Surrogate-model predictions

Task: estimate the ML-estimated DFT-HSE06 result for the C_{Sr}–H_{i} center in antiferrodistortive strontium titanium trioxide.
Answer: binding energy of the complex (energy released on pairing) for C_{Sr}× + H_{i}• ⇌ (C_{Sr}–H_{i})• 1.15 eV

Q: What does ML-estimated DFT-HSE06 give for the Cl_{O}–Sc_{Zn} center in zincite (zinc monoxide)?
A: The binding energy of the complex (energy released on pairing) for Cl_{O}• + Sc_{Zn}• ⇌ (Cl_{O}–Sc_{Zn})•• is -0.75 eV.